Estimates, from a fitted model

For each compound: ML-estimated band gap E_g [electronvolts]; ML-estimated formation enthalpy [eV per atom]; ML-estimated volume per atom [Å³]; ML-estimated high-frequency dielectric constant
BaCaCdP₂ = 1.67 -1.05 26.7 8.6
Gd₂FeNb₀.₉Ta₀.₁O₇ (Fd3̄m) = 2.38 -3.13 12.41 4.99
EuTaO₄ (europium orthotantalate) = 4.40 -3.44 12.57 4.40
CsYZnS₃ = 3.32 -1.80 26.7 4.54
LaErSe3 = 1.55 -2.17 26.5 7.7
Pb₀.₉₇Sr₀.₀₃Se = 0.27 -0.54 28.9 22.4
RbZn₄Sb₃ = 0.39 -0.24 26.7 11.9
Ti2SrFeO6 = 1.56 -3.00 11.18 5.8
YHO₃ = 4.79 -2.29 10.51 3.40
YBiSSeO = 0.60 -1.81 21.9 11.1
Rb3TbCl6 = 6.39 -2.42 34.9 2.44
AlO₃ = 5.56 -2.08 9.31 2.90
Pr₃Si₂O₀.₆S₇.₄Br = 3.10 -1.86 22.9 5.6
As0.15P0.85 = 0.20 -0.03 19.90 10.7
BaBiBrO₂ = 3.48 -2.12 22.8 4.08
Bi₂Te₃.₇Se₀.₃Cl₇ = 1.46 -0.68 31.3 6.3
Er₂NCl₃ = 3.39 -2.44 22.3 3.73
Cu₀.₄₄Mg₀.₅₆O = 1.73 -2.07 9.62 5.1
LaAgTiS₄ = 1.13 -1.56 21.4 9.2
Ba3In2(AsO4)4 (P21/c) = 3.47 -2.18 14.93 3.15
Rb3V3(BO6)2 = 2.75 -2.49 14.75 3.31
Y2CuMnO6 = 1.45 -2.76 11.12 5.7
LaNb(SrO₃)₂ (Pm3̄m) = 4.02 -3.32 15.02 4.29
CrAgBiSbSe₅ = 0.54 -0.38 24.4 15.2